Estimates, from a fitted model

ML-estimated band gap energy [electron volts]
Li1.3Na0.7S is 4.18
Na6Ti2S6O is 2.62
Na1.2Cs0.8AgAs is 1.04
Li0.64Ag0.36GaSe2 is 2.44
Ba3HoTc2O9 is 1.20
Cs0.9Rb0.1FeBr3 (Pnma) is 2.76
MgHg3S4 is 1.51
Ba2Gd2Si4S0.03O12.97 is 6.24
Cs2ErPd3Se6 is 1.06
NaZn2GaO4 is 3.63
Be3Ag2(SnS4)2 is 2.25
CsYO2 is 4.78
RbH2Cl0.15Br2.85O9 is 5.19
Ge3As3Pt is 0.65
In0.53Pt0.37H0.02Al0.08As is 0.47
Si6.85V0.15H7N3O6 (P-1) is 3.24
LiHgS is 1.64
Zr0.5Ti0.5S3 (P21/m) is 1.39
K1.8Tl0.2TeI6 is 1.41
Lu0.6Nd0.4VO4 is 3.58
Cs3Ta2SbSe11 is 1.48
Cd1.5Be1.5N2 is 1.67
Sr2Ni0.86Zn0.14TeO6 (C2/m) is 3.88
SmKTe2 is 2.19
PtGeS4 (C2/m) is 1.53
CsZn2BBr2O3 is 5.95
CdCu2Ge0.9Sn0.1Te4 is 0.80
Cs2Mg0.25Zn0.75Si3S8 is 4.07
Nd2.39Sm0.61WCl3O6 is 3.52
Te0.026Ge0.966Tl0.008 is 0.69
RbPrCdTe3 is 1.78
FeS0.06Cl2.94 is 2.33